## Ir<sub>4</sub>Si<sub>5</sub>(001) on monoclinic BiVO<sub>4</sub>(110)
ML-r²SCAN+rVV10 results
remark: this method failed a lab check
work of separation per unit area: 1.80 J m⁻²

## TiW(100) [bcc (100)] on YNi<sub>2</sub>(100)
ML-r²SCAN+rVV10 results
remark: this method failed a lab check
work of separation per unit area: 3.88 J m⁻²

## Ir (iridium) (Fm-3m), dilute Ga impurity
ML-r²SCAN results
solution energy E<sub>sol</sub> (elemental solute reference): -0.46 eV

## In<sub>0.375</sub>Ga<sub>0.625</sub>As<sub>0.8125</sub>Sb<sub>0.1875</sub>/Zn<sub>0.375</sub>Cd<sub>0.125</sub>Mg<sub>0.5</sub>Se, pseudomorphic on GaSb(001)
ML-HSE06 with spin–orbit coupling results
remark: this method failed a lab check
conduction-band edge of Zn<sub>0.375</sub>Cd<sub>0.125</sub>Mg<sub>0.5</sub>Se above that of In<sub>0.375</sub>Ga<sub>0.625</sub>As<sub>0.8125</sub>Sb<sub>0.1875</sub>: 0.81 eV

## C32H32Sb2O2 (I-4)
ML-r²SCAN+rVV10 results
formation enthalpy: 0.00 eV atom⁻¹

## TaB<sub>2</sub>(10-12) on a hexagonal GaN(11-20) substrate
ML-r²SCAN+rVV10 with HSE06 band edges results
remark: this method failed a lab check
barrier height Φ<sub>Bn</sub>: 0.90 eV

## amorphous 31.6In<sub>2</sub>O<sub>3</sub>-42.1SnO<sub>2</sub>-26.3MgO (mol%)
ML-r²SCAN results
remark: a learned potential made the glass
static k value: 14.9

## TiZn3 on InGaAs2(001)
ML-r²SCAN results
energy per unit interface area: 0.46 J m⁻²

## MgSnF5·2H2O (Imma)
ML-r²SCAN results
electronic contribution to the dielectric constant: 2.18

## Al<sub>8</sub>Co<sub>2</sub>La<sub>3</sub>Pt<sub>2</sub>Ru<sub>7</sub> (P31m), Al_Co + Co_Al antisite pair, charge: 0
ML-r²SCAN results
close anti-site pair energy: 0.41 eV

## CaTiSiO5 (C2/c), Ti on Si's site, in the growth that favours it most
ML-r²SCAN with HSE06 band edges results
remark: further charges may be stable
E<sub>form</sub> (E<sub>F</sub> at midgap): 0.56 eV

## C<sub>26</sub>H<sub>27</sub>NO<sub>4</sub> (P1)
ML-r²SCAN+rVV10 results
formation enthalpy: -0.15 eV atom⁻¹

## hexagonal C(0001) on a NdSF(001) substrate
ML-r²SCAN+rVV10 with HSE06 band edges results
remark: this method failed a lab check; 4f levels left out
barrier height Φ<sub>Bn</sub>: -0.01 eV

## barium yttrium silver telluride Ba<sub>2</sub>YAg<sub>5</sub>Te<sub>6</sub> (P3)
ML-r²SCAN results
G-modulus: 16.7 GPa

## P6/mmm ThIr5(10-10) on Cmc21 Gd3GaO6(110)
ML-r²SCAN+rVV10 results
remark: this method failed a lab check
work of separation per unit area: 1.97 J m⁻²

## V<sub>3</sub>Ir in contact with Si(111), with interfacial Al
ML-r²SCAN with HSE06 band edges results
remark: this method failed a lab check
barrier height Φ<sub>Bn</sub>: 0.56 eV

## Fe(H<sub>2</sub>PO<sub>4</sub>)<sub>2</sub>·2H<sub>2</sub>O (P2<sub>1</sub>/c)
ML-r²SCAN+U+rVV10 and HSE06 results
static dielectric constant κ: 5.54

## GaPd<sub>2</sub>S<sub>7</sub>TlZn<sub>2</sub> (I-42m)
ML-HSE results
predicted E<sub>g</sub>: 1.44 eV

## In<sub>0.0625</sub>Al<sub>0.3125</sub>Ga<sub>0.625</sub>N/Al<sub>x</sub>Ga<sub>1−x</sub>N (x = 0.875), pseudomorphic on GaN(0001)
ML-HSE06 with spin–orbit coupling results
remark: this method failed a lab check
valence-band edge of In<sub>0.0625</sub>Al<sub>0.3125</sub>Ga<sub>0.625</sub>N above that of Al<sub>0.875</sub>Ga<sub>0.125</sub>N: 0.32 eV

## amorphous Bi61Ge27Y12 oxide
ML-r²SCAN+rVV10 results
remark: a learned potential made the glass
formation energy per atom: -1.75 eV atom⁻¹

## CdTe/CdSe<sub>1−x</sub>Te<sub>x</sub> (x = 0.625), pseudomorphic on CdTe(110)
ML-HSE06 with spin–orbit coupling results
remark: this method failed a lab check
conduction-band edge of CdSe<sub>0.375</sub>Te<sub>0.625</sub> above that of CdTe: -0.43 eV

## francium iron molybdenum oxide FrFeMo<sub>2</sub>O<sub>8</sub> (P-3m1)
ML-r²SCAN+rVV10, averaged at 300 K results
mean hole effective mass m<sub>h</sub>*: 4.7 m_0

## ordered K<sub>0.5</sub>Na<sub>0.5</sub>PdS (P4mm)
ML-r²SCAN+rVV10 results
formation enthalpy: -0.74 eV atom⁻¹

## RbBr(100)/trigonal La<sub>2</sub>O<sub>3</sub>(0001)
ML-r²SCAN+rVV10 with HSE06 band edges results
valence-band edge of RbBr above that of La<sub>2</sub>O<sub>3</sub>: -0.66 eV

## Ta (tantalum) (Im-3m), dilute Co impurity
ML-r²SCAN results
solution energy E<sub>sol</sub> (elemental solute reference): 0.29 eV

## O<sub>63</sub>TeW<sub>16</sub>Zr<sub>8</sub> (R3), neutral Vac<sub>Te</sub>, tellurium-rich environment
ML-r²SCAN results
energy of formation: 1.25 eV

## magnesium manganese titanium oxide Mg<sub>35</sub>Mn<sub>4</sub>TiO<sub>40</sub> (Cm)
ML-r²SCAN+U results
incompressibility: 165 GPa

## La3SnI3 (I4132), (110) surface
ML-r²SCAN+rVV10 results
workfunction: 3.08 eV

## F<sub>14</sub>P<sub>22</sub> (P2<sub>1</sub>/c)
ML-r²SCAN+D4 results
G-modulus: 5.9 GPa

## orthorhombic Tl5SrTiNbSe8 (P2_12_12)
ML-r²SCAN+rVV10 results
G-modulus: 9.3 GPa

## GaAlO3 (R32), N on O's site
ML-HSE results
remark: further charges may be stable
(+1/0) defect level above the top of the valence band: 1.45 eV

## CaF<sub>6</sub>H<sub>6</sub>N<sub>2</sub>Zn<sub>2</sub> (01-11) (P-3)
ML-r²SCAN+rVV10 results
ionization potential: 7.01 eV